Estimated by a model fitted to DFT

Within surrogate r2SCAN, interstitial Ru carrying total charge +2 in HfO2 (P21/c) (monoclinic) is found to have a diffusion barrier of 3.8 eV.

Within surrogate r2SCAN, interstitial Sn, q = 0 in wurtzite GaN is found to have a migration energy of 1.35 eV.